All results below come from a machine-learned surrogate that estimates what the named method would give; none is a calculation or measurement. Some random noise has been added.

Entry for Te on the Si sublattice at the interface that Si(110) forms with PdSi (MnP type) (remark: an idealized interface): ML-estimated r²SCAN interfacial segregation energy = -2.2 eV.
Density functional theory with ML-estimated r²SCAN puts the segregation energy (best interface site versus semiconductor bulk, negative values favour pile-up) for one H atom in an interstitial position at the junction of Hf5Ge3 and Ge(111) (remark: an idealized interface) at about -1.7 eV.
At the ML-estimated r²SCAN level, the best-site segregation energy (interface minus semiconductor interior) for S at a site normally held by Ge at the plane of contact between Ni3Si (Cu3Au type) and Ge(111) (remark: an idealized interface) is about -3.0 eV.
The ML-estimated r²SCAN segregation energy (final minus initial energy as the dopant leaves the semiconductor interior for the best interface site) for Ge substituting for Si at an interface site in the La/Si(001) stack (remark: an idealized interface) is -0.46 eV.
The ML-estimated r²SCAN value of the segregation energy (minimum dopant energy over interface sites minus its energy within the semiconductor) for an extra Cr atom between lattice sites at the NiGe/Si(111) interface (remark: an idealized interface) is -1.7 eV.
ML-estimated r²SCAN interface segregation energy for interstitial Ru at the interface between NbAl3 and Si(001) (remark: an idealized interface): about -2.6 eV.
The interfacial segregation energy (energy at the preferred interface site, taking the semiconductor interior as zero) obtained with ML-estimated r²SCAN for the Ni2Si/Ge(111) heterointerface hosting Sb on a host lattice site (remark: an idealized interface) is about -1.0 eV.
Density functional theory with ML-estimated r²SCAN puts the segregation energy (negative when the best interface site is more stable than a site inside the semiconductor) for substitutional Sn on the Ge site at the interface between Rh2Ge and Ge(111) (remark: an idealized interface) at about -0.5 eV.
Within ML-estimated r²SCAN, the interface segregation energy for an interface between Mg2La and Si(111) containing In occupying one Si site (remark: an idealized interface) comes to about -1.72 eV.
Entry for a substitutional Bi atom where Yb meets Ge(111) (remark: an idealized interface): ML-estimated r²SCAN minimum segregation energy (interface minus semiconductor interior, at the most favourable site) = about -2.3 eV.
